Rough figures, taken from calculations and perturbed at random.

The approximate HSE06 (Ansatz, on a learned potential's structure, coarse mesh) segregation energy per defect for a Σ5(310) grain boundary in Ir with Si in hole 1 is about -0.94 eV.
For a Σ27(115) grain boundary in Cu with C in hole 1 and C for its roomy atom and its tight atom taken out, the segregation energy per defect expected from approximate r²SCAN (Ansatz, relaxing) is about -1.31 eV.
If approximate LDA (VASP, on a learned potential's structure) is used for the Mo Σ7(123) GB with interstitial C at site 1, the resulting segregation energy per defect is -1.50 eV.
With approximate r²SCAN (Ansatz, relaxing), the segregation energy per defect for the Ru (10-11) grain boundary with C at interstitial site 1 is about -0.56 eV.
